Calculated results with some random noise added

With approximate DFT (r2SCAN), we obtain for As_i diffusion in indium oxide In2O3 [No. 206] (bixbyite, charge state +3) a 3D migration barrier of 1.17 eV.
Calculations on an oxygen–silicon divacancy in ZrSiO4 [No. 141] with approximate hybrid DFT (HSE06) (remark: v_O–v_Si can rearrange into a lower defect; v_Si(0) can rearrange into a lower defect; the host may rearrange around v_Si(0); v_Si can rearrange into a lower defect) yield a binding energy of the complex for neutral defects (energy cost of separating the pair) of 5.5 eV.
With approximate hybrid DFT (HSE06), we obtain for Mg on Si's site next to interstitial O in beta-Si3N4 [P63/m] (remark: Mg_Si–O_i can rearrange into a lower defect) a binding energy of the complex for Mg_Si (q = -2) + O_i (q = 0) -> (Mg_Si-O_i) (q = -2) (energy cost of separating the pair) of 0.57 eV.
With approximate hybrid DFT (HSE06), we obtain for N migration by the interstitial mechanism in WSe2 [P63/mmc] (bulk 2H, charge -1) a 2D migration barrier in the (0 0 1) plane of 2.25 eV.